Surrogate-model predictions

beta-gallium(III) oxide (C2/m, No. 12), Si incorporated on the O sublattice adjacent to F incorporated on the O sublattice / ML-HSE06 (remark: shallow levels aren't counted) / (+5/+3) level relative to the valence band maximum 1.86 eV
monoclinic ZrO2 (P21/c), S on O's site next to interstitial N / ML-predicted HSE06 (remark: shallow levels aren't counted) / (-2/-3) level relative to the valence band maximum 5.2 eV
quartz (silicon dioxide) (P3221, No. 154), Sb incorporated on the Si sublattice adjacent to S incorporated on the O sublattice / ML-HSE06 (remark: shallow levels aren't counted) / (+4/+3) level relative to the valence band maximum 0.03 eV
baddeleyite-type hafnia, vanadium interstitial defect adjacent to a F interstitial defect / ML-estimated HSE06 (remark: shallow levels aren't counted) / (+1/0) level relative to the valence band maximum 3.54 eV
c-boron nitride, Cl incorporated on the N sublattice adjacent to Al incorporated on the B sublattice / ML-predicted HSE06 (remark: shallow levels aren't counted) / (+2/+1) level relative to the valence band maximum 4.7 eV
zinc-blende gallium(III) arsenide, Cr interstitial defect adjacent to C incorporated on the Ga sublattice / ML-predicted HSE06 (remark: shallow levels aren't counted) / (+1/0) level relative to the valence band maximum 0.9 eV
CuAu-I ordered InGaAs2 (P-4m2), Fe on Ga's site next to Mg on Ga's site, an ordered alloy / ML-HSE06 (remark: shallow levels aren't counted) / (0/-1) level relative to the valence band maximum 0.14 eV
zinc-blende ZnS (F-43m), La on Zn's site next to La on Zn's site / ML-HSE06 (remark: shallow levels aren't counted) / (+2/+1) level relative to the valence band maximum 3.25 eV
4H-SiC (P63mc), Ag on Si's site next to As on C's site / ML-HSE06 (remark: shallow levels aren't counted) / (0/-1) level relative to the valence band maximum 1.25 eV
bixbyite indium(III) oxide, N incorporated on the O sublattice adjacent to Cd incorporated on the In sublattice / estimated HSE06 (remark: shallow levels aren't counted) / (+3/+2) level relative to the valence band maximum 1.29 eV
wurtzite GaN (P63mc), Fe on Ga's site next to interstitial vanadium (V, which isn't a vacancy) / estimated HSE06 (remark: shallow levels aren't counted) / (+1/0) level relative to the valence band maximum 2.37 eV
MgO (Fm-3m), As on O's site next to a vacancy of O / ML-estimated HSE06 (remark: shallow levels aren't counted) / (+4/+3) level relative to the valence band maximum 0.45 eV
cubic yttria, Na interstitial defect adjacent to Ca incorporated on the Y sublattice / surrogate HSE06 (remark: shallow levels aren't counted) / (+1/0) level relative to the valence band maximum 0.37 eV
diamond cubic silicon (Fd-3m, No. 227), Cr interstitial defect adjacent to a Cr interstitial defect / ML-HSE06 (remark: shallow levels aren't counted) / (+2/+1) level relative to the valence band maximum 0.51 eV
2H-MoS2 (P63/mmc), Mg on Mo's site next to interstitial Fe / estimated HSE06 (remark: shallow levels aren't counted) / (0/-1) level relative to the valence band maximum 0.32 eV
HZO (Pc, No. 7), Ga incorporated on the Hf sublattice adjacent to Ca incorporated on the Zr sublattice, modeled as an ordered alloy / surrogate HSE06 (remark: shallow levels aren't counted) / (-3/-5) level relative to the valence band maximum 5.57 eV
disilicon dinitride oxide (Cmc21, No. 36), Si vacancy adjacent to Ni incorporated on the Si sublattice / ML-predicted HSE06 (remark: shallow levels aren't counted) / (-2/-3) level relative to the valence band maximum 3.45 eV
anatase titania, H interstitial defect adjacent to a Cl interstitial defect / ML-predicted HSE06 (remark: shallow levels aren't counted) / (+2/+1) level relative to the valence band maximum 2.65 eV
alpha-aluminum oxide (R-3c, No. 167), Lu incorporated on the Al sublattice adjacent to Ga incorporated on the Al sublattice / estimated HSE06 (remark: shallow levels aren't counted) / (0/-2) level relative to the valence band maximum 7.25 eV
zincite (zinc(II) oxide), Mn incorporated on the Zn sublattice adjacent to Cl incorporated on the O sublattice / ML-estimated HSE06 (remark: shallow levels aren't counted) / (+2/+1) level relative to the valence band maximum 0.28 eV
beta-silicon nitride (P63/m, No. 176), Na interstitial defect adjacent to Zr incorporated on the Si sublattice / surrogate HSE06 (remark: shallow levels aren't counted) / (+1/0) level relative to the valence band maximum 3.71 eV
zircon-type ZrSiO4, Hf incorporated on the Zr sublattice adjacent to Ga incorporated on the Si sublattice / ML-estimated HSE06 (remark: shallow levels aren't counted) / (+1/0) level relative to the valence band maximum 0.23 eV
zircon-type hafnium orthosilicate, K interstitial defect adjacent to Mg incorporated on the Si sublattice / ML-estimated HSE06 (remark: shallow levels aren't counted) / (-1/-3) level relative to the valence band maximum 6.92 eV
hexagonal La2O3 (P-3m1), Mo on La's site next to S on O's site / ML-HSE06 (remark: shallow levels aren't counted) / (+1/0) level relative to the valence band maximum 3.79 eV
alpha-germanium, substitutional Te impurity adjacent to a substitutional Br impurity / ML-estimated HSE06 (remark: shallow levels aren't counted) / (+3/+2) level relative to the valence band maximum 0.16 eV
2H-tungsten disulphide (P63/mmc, No. 194), Fe interstitial defect adjacent to Ag incorporated on the W sublattice / estimated HSE06 (remark: shallow levels aren't counted) / (0/-1) level relative to the valence band maximum 0.47 eV
α-SnO (P4/nmm), Al on Sn's site next to Mg on Sn's site / ML-estimated HSE06 (remark: shallow levels aren't counted) / (+1/-1) level relative to the valence band maximum 0.19 eV
rutile stannic oxide (P42/mnm, No. 136), Sn vacancy adjacent to P incorporated on the Sn sublattice / ML-HSE06 (remark: shallow levels aren't counted) / (0/-2) level relative to the valence band maximum 1.99 eV
IGZO (P2/m, No. 10), Sr incorporated on the Zn sublattice adjacent to N incorporated on the O sublattice, modeled as an ordered alloy / ML-predicted HSE06 (remark: shallow levels aren't counted) / (+2/0) level relative to the valence band maximum 1.16 eV